Surrogate-model predictions

- m-ZrO2, substitutional La on the Zr site and Na occupying one Zr site side by side: estimated HSE06 stabilization energy of the pair in La_Zr(-1) + Na_Zr(-1) → La_Zr–Na_Zr(-2) 0.53 eV
- Hf0.5Zr0.5O2 in hafnia's polar orthorhombic form, with Hf and Zr in alternate (001) planes, Sc_Hf-W_Hf pair: ML-HSE06 binding energy (positive if they attract) (Fermi level at the host's own trapped hole's level) -0.01 eV
- wurtzite ZnO, complex of a C_O substitution and a vacant O site: ML-HSE06 binding energy of the pair in charge state +2 0.29 eV
- rutile TiO2, complex of copper in place of one titanium atom and a chlorine interstitial: ML-predicted HSE06 binding energy of the -1 complex 0.75 eV